Machine-learning estimates, not calculations

Compound; Functional; Remark; Ideal work of separation [J/m2]
Au (110) on top of rhombohedral GeTe (11-20); estimated r2SCAN+rVV10; this method failed a lab check: work of separation; 1.32
MgSe (100) on top of BaWO4 (112); estimated r2SCAN+rVV10; -; 0.73
ilmenite-type CaSnO3 (0001) on top of LaCrO3 (110); estimated r2SCAN+rVV10; -; 1.65
AgMg (110) in contact with Ta-terminated CuAl2-structured Ta2B (001); estimated r2SCAN+rVV10; this method has passed no lab check, and failed one on pairs that react; 2.81
R-3m LiCoO2(10-14) on Fm-3m LiF(100); estimated r2SCAN+rVV10; -; 1.54
Mo3Ge (110) on top of BeS (110); estimated r2SCAN+rVV10; this method failed a lab check: work of separation; 1.77
Ru (0001) on top of YIr2 (111); estimated r2SCAN+rVV10; -; 4
CaMg2Sb2 (0001) on top of AgBr (111); estimated r2SCAN+rVV10; -; 0.98
tetragonal YSi2 (001) on top of LaOF (001); estimated r2SCAN+rVV10; this method failed a lab check: work of separation; 1.2
Fm-3m Rb2PtCl6(111) on Fm-3m Tl2PtCl6(111); estimated r2SCAN+rVV10; -; 0.35
La (001) in contact with ζ-Fe2N-structured W2C (101); estimated r2SCAN+rVV10; this method has passed no lab check, and failed one on pairs that react; 3.29
Cu3Sn (100) on top of MoC (10-10); estimated r2SCAN+rVV10; -; 3.06
TiSe (10-10) on top of FeCo (110); estimated r2SCAN+rVV10; -; 2.7
R-3m Pt3Te4(0001) on P63/mcm Zr5Al3C(0001); estimated r2SCAN+rVV10; -; 2.15
Zn (0001) on top of ZrTe (11-20); estimated r2SCAN+rVV10; -; 1.31
ZrC (100) on top of Zn3Mo2O9 (001); estimated r2SCAN+rVV10; this method failed a lab check: work of separation; 1.68